Surrogate-model predictions

{"formula": "TiB₂(0001)/Ba₃V₂O₈(0001) stack", "xc": "ML-r²SCAN+rVV10", "remark": "this method failed a lab check: work of separation", "ideal work of separation [J m-2]": 0.74}
{"formula": "I4/mmm Mn2Au(001) on P-3m1 La2O3(0001)", "xc": "ML-r²SCAN+rVV10", "remark": "this method failed a lab check: work of separation", "ideal work of separation [J m-2]": 1.53}
{"formula": "Im-3m Cr(100) on P42/mnm MoO2(101)", "xc": "ML-r²SCAN+rVV10", "ideal work of separation [J m-2]": 2.69}
{"formula": "Pt(100)/ZnF₂(101) stack", "xc": "ML-r²SCAN+rVV10", "remark": "this method failed a lab check: work of separation", "ideal work of separation [J m-2]": 0.75}
{"formula": "LaMg₂(100)/Pt₂B(0001) stack", "xc": "ML-r²SCAN+rVV10", "ideal work of separation [J m-2]": 3.32}
{"formula": "Fm-3m Ag(100) on Pnma GeS(100)", "xc": "ML-r²SCAN+rVV10", "remark": "this method failed a lab check: work of separation", "ideal work of separation [J m-2]": 0.97}
{"formula": "CuAu(110)/SrSn(001) stack", "xc": "ML-r²SCAN+rVV10", "ideal work of separation [J m-2]": 1.8}
{"formula": "Ta₂Se₃(10-1)/ZnAl₂S₄(110) stack", "xc": "ML-r²SCAN+rVV10", "remark": "this method failed a lab check: work of separation", "ideal work of separation [J m-2]": 0.46}